{"formula": "silver tantalum sulfide (Ag₃TaS₄)", "sg": "P4̄3m, cubic", "xc": "ML-r2SCAN+rVV10 and r2SCAN", "effective e_33 along the optimum direction [C/m2]": 0.05}
{"formula": "melt-quenched amorphous HfLaTiOx (Hf:La:Ti = 46:32:22)", "xc": "ML-r2SCAN+rVV10", "remark": "a learned potential made the glass", "average cation coordination number": 6.45}
{"formula": "H1 Mg2 O6 Tc1", "sg": "Cm, monoclinic", "xc": "ML-HSE06", "estimated direct gap E_g^dir [eV]": 4.37}
{"formula": "germanium disulfide", "sg": "Fdd2, orthorhombic", "case": "300 K", "xc": "ML-r2SCAN+rVV10", "median relaxation time of heat-carrying phonons [ps]": 4.9}